orthorhombic CaSbP (Pmm2) by ML-r2SCAN+rVV10 → visible light transmittance of a 10 nm film 38.9 %
tetragonal Ti-Ni-Al compound Ti2Ni9Al (P4/mmm) by ML-r2SCAN meta-GGA → visible light transmittance of a 10 nm film 12.3 %
SrY2Si6 (P6/mmm) by ML-r2SCAN meta-GGA → visible light transmittance of a 10 nm film 28.8 %
tetragonal Pt3Mo10In3La3N11 (P4/nmm) by ML-r2SCAN meta-GGA → visible light transmittance of a 10 nm film 23.8 %
ScGe2Cu9 (P4/mmm) by ML-r2SCAN meta-GGA → visible light transmittance of a 10 nm film 29.1 %
monoclinic La4SCu (C2/c) by ML-r2SCAN meta-GGA → visible light transmittance of a 10 nm film 33.2 %
monoclinic Sr-Ca-Ga compound Sr2CaGa2 (C2/c) by ML-r2SCAN meta-GGA → visible light transmittance of a 10 nm film 38.2 %
orthorhombic Hf-Au-Ga compound Hf3Au3Ga (Cmmm) by ML-r2SCAN meta-GGA → visible light transmittance of a 10 nm film 25.7 %
tetragonal PaAsTe (I4/mmm) by ML-r2SCAN+rVV10 → visible light transmittance of a 10 nm film 26.7 %
Y6CdSn2GeF4 (Cmc21) by ML-r2SCAN meta-GGA → visible light transmittance of a 10 nm film 33.9 %
tetragonal Y-Rh-Al compound YRh2Al (P4/mmm) by ML-r2SCAN meta-GGA → visible light transmittance of a 10 nm film 27.0 %
trigonal Cu3Ga3InMg3Y2 (P-3m1) by ML-r2SCAN meta-GGA → visible light transmittance of a 10 nm film 22.2 %